Estimates for ideal, clean interfaces

Within ML-estimated r2SCAN+rVV10, a PtSi(101)/YSi(001) junction is found to have a work of separation per unit area of 2.24 J m⁻². P-3m1 Ta2C(01-11) on Pm-3m TmIn3(100) was studied in ML-estimated r2SCAN+rVV10, where its work of separation per unit area equals 2.67 J m⁻². a ThS₂(011)/orthorhombic perovskite BaTiO₃(010) junction was studied in ML-estimated r2SCAN+rVV10, where its work of separation per unit area equals 1.4 J m⁻². a GeSe(100)/Zr₂N₂S(0001) junction was studied in ML-estimated r2SCAN+rVV10, where its work of separation per unit area equals 0.53 J m⁻².